Estimated by a model fitted to DFT

When a cubic ZnAl2O4(110)/cubic SrF2(110) junction is calculated with estimated r2SCAN+rVV10, the work of separation is 1.09 J m-2.
When an α-Ti3AlC2(0001)/cubic ScPd3(100) junction is calculated with estimated r2SCAN+rVV10, the work of separation is 4.51 J m-2.
When an orthorhombic ScSi(010)/tetragonal Ag2BaGeS4(110) junction is calculated with estimated r2SCAN+rVV10 (remark: this method failed a lab check: work of separation), the work of separation is 1.39 J m-2.
When Li(110) on LaPO4(010) (monazite structure) is calculated with estimated r2SCAN+rVV10 (remark: this method failed a lab check: a work of adhesion's change between two substrates), the work of separation is 0.81 J m-2.
When a bcc Ta(111)/cubic LaCd(110) junction is calculated with estimated r2SCAN+rVV10, the work of separation is 2.77 J m-2.
When Fd-3m HfMo2(100) on Fm-3m BaF2(111) is calculated with estimated r2SCAN+rVV10 (remark: this method failed a lab check: work of separation), the work of separation is 1.13 J m-2.
We ran estimated r2SCAN+rVV10 on a tetragonal Nb5Si3(110)/marcasite-type CuSe2(010) junction and found that its work of separation is 3.7 J m-2.
When a fcc Al(111)/monoclinic HfSe3(001) junction is calculated with estimated r2SCAN+rVV10 (remark: this method failed a lab check: work of separation), the work of separation is 0.73 J m-2.
When an α-V3S(101)/hexagonal ZrNi3(10-11) junction is calculated with estimated r2SCAN+rVV10, the work of separation is 4.18 J m-2.
We ran estimated r2SCAN+rVV10 on P63/mmc V2GaC(0001) on P63/mmc Zr3Al3C5(0001) and found that its work of separation is 3.49 J m-2.
We ran estimated r2SCAN+rVV10 on P-3m1 TiSe2(0001) on Pmmm KAuO2(001) (remark: this method failed a lab check: work of separation) and found that its work of separation is 0.33 J m-2.
When P-31m Ta2N(10-10) on Pm-3m PrCd(111) is calculated with estimated r2SCAN+rVV10, the work of separation is 2.9 J m-2.
We ran estimated r2SCAN+rVV10 on Pm-3m Ni3Si(111) on Fm-3m Cu(100) and found that its work of separation is 3.64 J m-2.
When I41/amd YSi2(001) on Fm-3m SnTe(111) is calculated with estimated r2SCAN+rVV10 (remark: this method failed a lab check: work of separation), the work of separation is 0.7 J m-2.
When a cubic PrN(100)/tetragonal Cu2ZnSnSe4(001) junction is calculated with estimated r2SCAN+rVV10, the work of separation is 1.31 J m-2.
When an orthorhombic CsPbBr3(010)/orthorhombic Sr3As4(010) junction is calculated with estimated r2SCAN+rVV10, the work of separation is 0.91 J m-2.
When Pm-3m RuAl(110) on P6/mmm ZrB2(0001) is calculated with estimated r2SCAN+rVV10, the work of separation is 4.96 J m-2.
We ran estimated r2SCAN+rVV10 on a Pu2C3-type Y2C3(100)/L10 MnPt(001) junction and found that its work of separation is 2.67 J m-2.
We ran estimated r2SCAN+rVV10 on a hexagonal MoC(10-10)/tetragonal LaOF(100) junction (remark: this method failed a lab check: work of separation) and found that its work of separation is 0.83 J m-2.
When an orthorhombic SrNbO3(010)/hcp Lu(10-10) junction is calculated with estimated r2SCAN+rVV10, the work of separation is 2.49 J m-2.
When a cubic ScPd3(110)/cubic TaC(100) junction is calculated with estimated r2SCAN+rVV10, the work of separation is 2.6 J m-2.
When a cubic HfC(100)/cubic Laves phase PrPt2(111) junction is calculated with estimated r2SCAN+rVV10, the work of separation is 2.46 J m-2.
We ran estimated r2SCAN+rVV10 on a fcc Pd(100)/fcc Ni(100) junction and found that its work of separation is 4.18 J m-2.
We ran estimated r2SCAN+rVV10 on a monoclinic MgV2O6(001)/cubic Si(111) junction and found that its work of separation is 1.09 J m-2.